compound	symmetry	method	bulk modulus B_0 [GPa]
orthorhombic Sn2Al4Ta8GeSe9	Pmma, no. 51	ML-r²SCAN	78
Zr6AsPS4	I-4m2	ML-r²SCAN	133
trigonal BeGe2C2	P-3m1, no. 164	ML-r²SCAN	146
orthorhombic InBrCl2	Fddd, no. 70	ML-r2SCAN+rVV10	17.5
trigonal Cr6Mn3Ta3Si4B6	P31m, no. 157	ML-r²SCAN	217
K2La2Ti2GeO10	P63mc	ML-r²SCAN	117
monoclinic In6CdGeTe8Se4	Pm, no. 6	ML-r2SCAN+rVV10	22.9
tetragonal MoFeTiTaC4	P4/mmm, no. 123	ML-r²SCAN	292
tetragonal In5Rh2Co8La5	I4/m, no. 87	ML-r²SCAN	80
tetragonal Fe3Zr8Y	P4/mmm, no. 123	ML-r²SCAN	89
monoclinic CaSr2Ge2N2	P21/m, no. 11	ML-r²SCAN	58
monoclinic Al3Lu2	P21/m, no. 11	ML-r²SCAN	77
monoclinic Rh2La2Si	C2/c, no. 15	ML-r2SCAN+rVV10	98
tetragonal LaIr4Mg3	P4/mmm, no. 123	ML-r²SCAN	137
monoclinic CrK2P2S7	C2/m, no. 12	ML-r2SCAN+rVV10	20.5
cubic TiZr2Ge3O12	F-43m, no. 216	ML-r2SCAN+rVV10	227